# Predictions of a model fitted to DFT for known or invented materials

[ML-DFT-HSE06] TlAg47S24 (space group P2/m), (20-1) surface, from the bulk band edges: ionization potential = 5.9 eV
[ML-DFT-HSE06] F2 Mg1(0 1 0) (space group Pbcn, No. 60), from the bulk band edges: ionization potential = 10.4 eV
[ML-DFT-HSE06] SrGeRuO5 (space group C2/c), (021) surface, from the bulk band edges: ionization potential = 6.0 eV
[ML-DFT-r2SCAN] Sc2HfMoO8 (space group Cmmm), (100) surface, from the bulk band edges: ionization potential = 7.4 eV
[ML-DFT-r2SCAN] Hf1 S4 Sr2(1 1 0) (space group Cmmm, No. 65), from the bulk band edges: ionization potential = 3.4 eV
[ML-DFT-r2SCAN] Gd1 Nb1 O16 Zr6(0 0 1) (space group P1, No. 1), from the bulk band edges: ionization potential = 7.4 eV
[ML-DFT-HSE06] Hf1 O4 Ti1(1 1 0) (space group P2/c, No. 13), from the bulk band edges: ionization potential = 8.0 eV
[ML-r²SCAN+rVV10] CsK2TaTe4 (space group I-42m), (110) surface, from the bulk band edges: ionization potential = 4.1 eV
[ML-DFT-r2SCAN] δ-Gd2Si2O7(2 1 0) (space group Pnma, No. 62), from the bulk band edges: ionization potential = 7.5 eV
[ML-DFT-HSE06] Ba1 Nb2 O6(3 1 -2) (space group C2/m, No. 12), from the bulk band edges: ionization potential = 7.8 eV
[ML-DFT-HSE06] Ba1 Ga4 Se7(0 1 0) (space group Pc, No. 7), from the bulk band edges: ionization potential = 6.2 eV
[ML-DFT-r2SCAN] Sr7CaSn8O24 (space group I-4m2), (116) surface, from the bulk band edges: ionization potential = 6.0 eV
[ML-DFT-HSE06] Cd1 O9 Sr3 Ta2(01-12) (space group P-3m1, No. 164), from the bulk band edges: ionization potential = 6.7 eV
[ML-DFT-r2SCAN] Cu1 Li3 S2(1 0 1) (space group Ibam, No. 72), from the bulk band edges: ionization potential = 4.2 eV
[ML-DFT-r2SCAN] Ca1 Cu1 O5 Te1(1 1 1) (space group C2/c, No. 15), from the bulk band edges: ionization potential = 6.3 eV
[ML-DFT-r2SCAN] Ag2 Ba2 Co1 O2 S2(2 1 1) (space group I4/mmm, No. 139), from the bulk band edges: ionization potential = 4.1 eV
[ML-DFT-HSE06] I1 Mo1 Se1(2 1 0) (space group F-43m, No. 216), from the bulk band edges: ionization potential = 5.5 eV
[ML-r²SCAN+U] Co2(SO3)F2 (space group Pnma), (001) surface, from the bulk band edges: ionization potential = 7.0 eV
[ML-r²SCAN+rVV10] Sc2AlSb3O12 (space group P21/c), (100) surface, from the bulk band edges: ionization potential = 8.1 eV
[ML-DFT-HSE06] MgZn2BeS4 (space group Pc), (230) surface, from the bulk band edges: ionization potential = 6.9 eV
[ML-DFT-HSE06] Ca2 In1 Lu1 O5(11-20) (space group P63cm, No. 185), from the bulk band edges: ionization potential = 5.7 eV
[ML-DFT-r2SCAN] Cd3 F4 H20 Sr9(0 0 1) (space group Pc, No. 7), from the bulk band edges: ionization potential = 4.5 eV
[ML-DFT-r2SCAN] Ga1 In1 S5 Sr2(1 1 1) (space group Cmc21, No. 36), from the bulk band edges: ionization potential = 5.9 eV
[ML-r²SCAN+U] CaCoSi2O6 (space group C2/c), (110) surface, from the bulk band edges: ionization potential = 6.8 eV
[ML-DFT-r2SCAN] B6 C1(01-12) (space group R-3m, No. 166), from the bulk band edges: ionization potential = 5.5 eV
[ML-DFT-HSE06] Na2H2Se (space group C2/c), (11-1) surface, from the bulk band edges: ionization potential = 5.2 eV
[ML-DFT-r2SCAN] O11 Pb1 Ta4(1 0 -2) (space group P2/c, No. 13), from the bulk band edges: ionization potential = 7.4 eV
[ML-DFT-r2SCAN] O7 Zn3 Zr2(1 1 0) (space group Cmc21, No. 36), from the bulk band edges: ionization potential = 6.8 eV
[ML-DFT-HSE06] Mg2 Se1 Te1(1 0 1) (space group I-42d, No. 122), from the bulk band edges: ionization potential = 6.5 eV
[ML-r²SCAN+U] Cr2 O9 Sr3 W1(10-11) (space group P63/mmc, No. 194), from the bulk band edges: ionization potential = 4.3 eV
[ML-r²SCAN+rVV10] Ra(OH)2·H2O (space group Pmc21), (010) surface, from the bulk band edges: ionization potential = 5.6 eV
[ML-DFT-r2SCAN] C5H7N11O6(0 0 1) (space group P-1, No. 2), from the bulk band edges: ionization potential = 6.8 eV